Output of a DFT surrogate (not calculations).

Calculations on TiZn<sub>12</sub> (#139) with ML-r²SCAN yield a plasma frequency of 4.73 eV.

Calculations on the cubic SrO(100)/cubic GaP(110) heterointerface with ML-r2SCAN+rVV10 with HSE06 band edges yield a valence band offset (SrO relative to GaP) of -1.16 eV.

With ML-r²SCAN, we obtain for cobalt-zirconium-nickel glass (65 at.% Co, 19 at.% Zr and 16 at.% Ni) (remark: a learned potential made the glass) a mass density of 8.37 g/cm3.

Calculations on Tl<sub>6</sub>SrO<sub>4</sub> (#186) with ML-r²SCAN yield a heat of formation of -1.08 eV atom⁻¹.

With ML-r²SCAN, we obtain for Pr2MoIn2 (P42/mnm) a bulk modulus B<sub>0</sub> of 68 GPa.

Calculations on Hf<sub>2</sub>Ni in contact with Ge(001) with ML-r2SCAN with HSE06 band edges (remark: this method failed a lab check) yield an n-SBH of 0.46 eV.

With ML-HSE06, we obtain for TlAlSiO<sub>4</sub> (#198) an electronic contribution to the dielectric constant of 2.98.

Calculations on amorphous Sc<sub>18.4</sub>Ge<sub>14.5</sub>Ti<sub>5.4</sub>O<sub>50.6</sub>N<sub>11.1</sub> with ML-r²SCAN (remark: a learned potential made the glass) yield an energy of formation (E<sub>form</sub>) of -2.58 eV atom⁻¹.

With ML-r2SCAN+rVV10, we obtain for amorphous lanthanum-selenium (53 at.% La and 47 at.% Se) (remark: a learned potential made the glass) a mass density of 6.04 g/cm3.

With ML-r2SCAN with HSE06 band edges, we obtain for MgRh in contact with 6H-SiC(000-1) (remark: this method failed a lab check) an n-SBH of 1.52 eV.

Calculations on the (131) surface of ScGaAl (Cmm2) with ML-r²SCAN yield a surface energy of 1.29 J/m2.

Calculations on the anti-Ruddlesden-Popper Ca<sub>4</sub>P<sub>2</sub>O(110)/hexagonal MoS<sub>2</sub>(0001) heterointerface with ML-r2SCAN+rVV10 with HSE06 band edges yield a valence band offset (Ca<sub>4</sub>P<sub>2</sub>O relative to MoS<sub>2</sub>) of 0.93 eV.

Calculations on the hexagonal MgTe(11-20)/rhombohedral GeSb<sub>2</sub>Te<sub>4</sub>(0001) heterointerface with ML-r2SCAN+rVV10 with HSE06 band edges yield a valence band offset (MgTe relative to GeSb<sub>2</sub>Te<sub>4</sub>) of -1.09 eV.

Calculations on Pr<sub>2</sub>SiS<sub>4</sub>Te (#57) (T = 300 K) with ML-r²SCAN yield a lattice thermal conductivity κ<sub>l</sub> in the absence of isotopic disorder of 1.58 W/(m·K).

Calculations on the Ni(001)/Ta<sub>2</sub>C(0001) interface with ML-r2SCAN+rVV10 (remark: this method failed a lab check) yield a work of separation of 5.75 J/m2.

With ML-r²SCAN, we obtain for MgPS2N (P-1) an electron effective mass of 1.21 mₑ.

With ML-r²SCAN, we obtain for Mg<sub>3</sub>Al<sub>10</sub>Ag<sub>2</sub>Se<sub>17</sub>S<sub>2</sub> (#9) an electronic contribution to the dielectric constant of 5.12.

Calculations on a neutral Cd vacancy in SrCd(SO<sub>4</sub>)<sub>2</sub> (#148) (cadmium-rich environment) with ML-r²SCAN yield a defect formation enthalpy ΔH<sub>f</sub> of 7.25 eV.

With an ML model of a dielectric-dependent hybrid+SOC, we obtain for the SrSn<sub>x</sub>Ge<sub>1−x</sub>O<sub>3</sub> (x = 0.5)–KTa<sub>x</sub>Nb<sub>1−x</sub>O<sub>3</sub> (x = 0.5) heterointerface on a (001) SrTiO<sub>3</sub> substrate (remark: this method failed a lab check) a conduction band offset (KTa<sub>0.5</sub>Nb<sub>0.5</sub>O<sub>3</sub> relative to SrSn<sub>0.5</sub>Ge<sub>0.5</sub>O<sub>3</sub>) of -0.14 eV.

With ML-r²SCAN, we obtain for Na and Ta on each other's sites in NaTaN<sub>2</sub> (#146) (charge: 0) a formation energy of a pair of neighbouring anti-site defects of 3.62 eV.

With ML-r²SCAN, we obtain for a (1 1 1)-oriented PbO surface (#225) (from the bulk band edges) an E<sub>vac</sub> − E<sub>VBM</sub> of 3.99 eV.

With ML-r2SCAN+rVV10, we obtain for the (111) surface of Sr2GaAsO5 (Cmc21) (from the bulk band edges) an E<sub>vac</sub> − E<sub>VBM</sub> of 4.74 eV.

Calculations on Pnma CaTiO3(100) on F-43m CdSe(110) with ML-r2SCAN+rVV10 (remark: this method failed a lab check) yield a work of separation of 0.62 J/m2.

Calculations on ZrIr<sub>2</sub> in contact with InAlAs<sub>2</sub>(110) with ML-r²SCAN yield an interface energy E<sub>int</sub> of 0.79 J/m2.

Calculations on RuAs<sub>2</sub> (#205) with ML-r²SCAN yield a shear modulus μ of 114 GPa.

With an ML model of a dielectric-dependent hybrid+SOC, we obtain for the β-AlIn<sub>x</sub>Lu<sub>1−x</sub>O<sub>3</sub> (x = 0.5)–β-Al<sub>x</sub>In<sub>1−x</sub>GaO<sub>3</sub> (x = 0.5) heterointerface on a (001) β-Ga<sub>2</sub>O<sub>3</sub> substrate (remark: this method failed a lab check) a conduction band offset (β-Al<sub>0.5</sub>In<sub>0.5</sub>GaO<sub>3</sub> relative to β-AlIn<sub>0.5</sub>Lu<sub>0.5</sub>O<sub>3</sub>) of -0.74 eV.

Calculations on a (11-20)-oriented Ge<sub>8</sub>TeSO<sub>6</sub> surface (#160) with ML-RPBE yield a DFT (RPBE) adsorption energy for H* of 0.30 eV.

Calculations on monoclinic BaBiO<sub>3</sub>(111) on tetragonal CuInSe<sub>2</sub>(101) with ML-r2SCAN+rVV10 (remark: this method failed a lab check) yield a work of separation of 1.16 J/m2.

Calculations on the Al<sub>x</sub>Ga<sub>1−x</sub>As (x = 0.9375)–In<sub>x</sub>Ga<sub>1−x</sub>P (x = 0.25) heterointerface on a (001) GaAs substrate with ML-HSE06+SOC (remark: this method failed a lab check) yield a conduction band offset (In<sub>0.25</sub>Ga<sub>0.75</sub>P relative to Al<sub>0.9375</sub>Ga<sub>0.0625</sub>As) of 0.10 eV.

Calculations on hexagonal YCu<sub>5</sub>(10-10) on cubic Nb<sub>3</sub>Pt(100) with ML-r2SCAN+rVV10 (remark: this method failed a lab check) yield a work of separation of 3.78 J/m2.

With ML-DD-r2SCANH, we obtain for wurtzite LiI a predicted energy band gap of 6.92 eV.

With ML-r2SCAN with HSE06 band edges, we obtain for an O dopant on a P site in BP (#186) (remark: further charges may be stable) a trap level E<sub>t</sub> − E<sub>v</sub> (-1/0) of 1.55 eV.